Properties predicted by machine learning (not first-principles results)

formula & functional & remark & result \\
\hline
KTa0.75Nb0.25O3/PbHfO3 on KNbO3(001) & an ML model of a dielectric-dependent hybrid + SOC & this method failed a lab check & valence band offset ΔE$_{v}$ (positive if lower in PbHfO$_{3}$) -0.82 eV \\
β-(In$_{0.125}$Ga$_{0.875}$)$_{2}$O$_{3}$/β-Al$_{0.75}$In$_{0.5}$Ga$_{0.75}$O$_{3}$ heterojunction, (010) orientation, at the in-plane lattice constant of β-Al$_{1.5}$In$_{0.5}$O$_{3}$ & an ML model of a dielectric-dependent hybrid + SOC & this method failed a lab check & valence band offset ΔE$_{v}$ (positive if lower in β-Al$_{0.75}$In$_{0.5}$Ga$_{0.75}$O$_{3}$) -0.08 eV \\
β-(Al$_{0.75}$In$_{0.25}$)$_{2}$O$_{3}$/β-Ga$_{2}$O$_{3}$ heterojunction, ($\bar{2}$01) orientation, at the in-plane lattice constant of β-Ga$_{2}$O$_{3}$ & an ML model of a dielectric-dependent hybrid + SOC & this method failed a lab check & valence band offset ΔE$_{v}$ (positive if lower in β-Ga$_{2}$O$_{3}$) -0.05 eV \\
PbHf0.75Ti0.25O3/KTaO3 on Ca0.5Pb0.5Sn0.5Ti0.5O3(001) & an ML model of a dielectric-dependent hybrid + SOC & this method failed a lab check & valence band offset ΔE$_{v}$ (positive if lower in KTaO$_{3}$) 1.12 eV \\
β-(Al$_{0.625}$Ga$_{0.375}$)$_{2}$O$_{3}$/β-(Al$_{0.75}$Ga$_{0.25}$)$_{2}$O$_{3}$ heterojunction, (001) orientation, at the in-plane lattice constant of β-Al$_{0.25}$Ga$_{1.75}$O$_{3}$ & an ML model of a dielectric-dependent hybrid + SOC & this method failed a lab check & valence band offset ΔE$_{v}$ (positive if lower in β-Al$_{1.5}$Ga$_{0.5}$O$_{3}$) 0.09 eV \\
YScO3/NaNb0.75Sb0.25O3 heterostructure on a (001) BiAl0.75Sc0.25O3 substrate & an ML model of a dielectric-dependent hybrid + SOC & this method failed a lab check & valence band offset ΔE$_{v}$ (positive if lower in NaNb$_{0.75}$Sb$_{0.25}$O$_{3}$) 0.34 eV \\
BaTiO$_{3}$/PbSnO$_{3}$ heterojunction, (001) orientation, at the in-plane lattice constant of K$_{0.5}$Na$_{0.5}$Ta$_{0.25}$Nb$_{0.75}$O$_{3}$ & an ML model of a dielectric-dependent hybrid + SOC & this method failed a lab check & valence band offset ΔE$_{v}$ (positive if lower in PbSnO$_{3}$) -0.24 eV \\
PbHf$_{0.75}$Sn$_{0.25}$O$_{3}$/BiYO$_{3}$ heterojunction, (001) orientation, at the in-plane lattice constant of KSbO$_{3}$ & an ML model of a dielectric-dependent hybrid + SOC & this method failed a lab check & valence band offset ΔE$_{v}$ (positive if lower in BiYO$_{3}$) -0.48 eV \\
BaTiO$_{3}$/SrZr$_{0.5}$Sn$_{0.5}$O$_{3}$ heterojunction, (001) orientation, at the in-plane lattice constant of K$_{0.5}$Na$_{0.5}$NbO$_{3}$ & an ML model of a dielectric-dependent hybrid + SOC & this method failed a lab check & valence band offset ΔE$_{v}$ (positive if lower in SrZr$_{0.5}$Sn$_{0.5}$O$_{3}$) 1.01 eV \\
KNb$_{0.5}$Sb$_{0.5}$O$_{3}$/PbHfO$_{3}$ heterojunction, (001) orientation, at the in-plane lattice constant of K$_{0.5}$Ag$_{0.5}$TaO$_{3}$ & an ML model of a dielectric-dependent hybrid + SOC & this method failed a lab check & valence band offset ΔE$_{v}$ (positive if lower in PbHfO$_{3}$) -1.18 eV \\
Ca$_{0.5}$Pb$_{0.5}$Zr$_{0.5}$Hf$_{0.5}$O$_{3}$/Y$_{0.5}$Bi$_{0.5}$Sc$_{0.25}$Lu$_{0.75}$O$_{3}$ heterojunction, (001) orientation, at the in-plane lattice constant of SrHfO$_{3}$ & an ML model of a dielectric-dependent hybrid + SOC & this method failed a lab check & valence band offset ΔE$_{v}$ (positive if lower in Y$_{0.5}$Bi$_{0.5}$Sc$_{0.25}$Lu$_{0.75}$O$_{3}$) -0.05 eV \\
BaSnO3/PbHfO3 on SrHfO3(001) & an ML model of a dielectric-dependent hybrid + SOC & this method failed a lab check & valence band offset ΔE$_{v}$ (positive if lower in PbHfO$_{3}$) -1.30 eV \\
β-Al$_{0.75}$In$_{0.5}$Ga$_{0.75}$O$_{3}$/β-AlIn$_{0.5}$Ga$_{0.5}$O$_{3}$ heterojunction, (010) orientation, at the in-plane lattice constant of β-Al$_{0.25}$Ga$_{1.75}$O$_{3}$ & an ML model of a dielectric-dependent hybrid + SOC & this method failed a lab check & valence band offset ΔE$_{v}$ (positive if lower in β-AlIn$_{0.5}$Ga$_{0.5}$O$_{3}$) 0.09 eV \\
β-Al0.5In0.5GaO3/β-Al0.25In0.5Ga1.25O3 on β-In0.25Ga1.75O3(001) & an ML model of a dielectric-dependent hybrid + SOC & this method failed a lab check & valence band offset ΔE$_{v}$ (positive if lower in β-Al$_{0.25}$In$_{0.5}$Ga$_{1.25}$O$_{3}$) 0.04 eV \\
PbHfO$_{3}$/PbHf$_{0.25}$Sn$_{0.75}$O$_{3}$ heterojunction, (001) orientation, at the in-plane lattice constant of SrTiO$_{3}$ & an ML model of a dielectric-dependent hybrid + SOC & this method failed a lab check & valence band offset ΔE$_{v}$ (positive if lower in PbHf$_{0.25}$Sn$_{0.75}$O$_{3}$) 0.33 eV \\
PbHfO3/K0.5Na0.5Ta0.25Nb0.75O3 on La0.5Y0.5LuO3(001) & an ML model of a dielectric-dependent hybrid + SOC & this method failed a lab check & valence band offset ΔE$_{v}$ (positive if lower in K$_{0.5}$Na$_{0.5}$Ta$_{0.25}$Nb$_{0.75}$O$_{3}$) 0.50 eV \\